WS2 monolayer/NbN(100) by ML-r2SCAN+rVV10 → unrelaxed work of separation W_sep 1.01 J/m²
monolayer Bi2Te3 on Mo(110) by ML-r2SCAN+rVV10 → unrelaxed work of separation W_sep 3.06 J/m²
PdS2 monolayer/Pt(111) by ML-r2SCAN+rVV10 → unrelaxed work of separation W_sep 1.49 J/m²
monolayer MoSSe (Se side down) on Tl(0001) by ML-r2SCAN+rVV10 → unrelaxed work of separation W_sep 0.46 J/m²
monolayer GeSe on ZrSiSe by ML-r2SCAN+rVV10 → unrelaxed work of separation W_sep 0.35 J/m²
α-In2Se3 monolayer (tetrahedral In down)/Pd(111) by ML-r2SCAN+rVV10 → unrelaxed work of separation W_sep 1.19 J/m²
MoSe2 monolayer/Ti2CCl2 by ML-r2SCAN+rVV10 → unrelaxed work of separation W_sep 0.29 J/m²
monolayer MoS2 on W(110) by ML-r2SCAN+rVV10 → unrelaxed work of separation W_sep 1.91 J/m²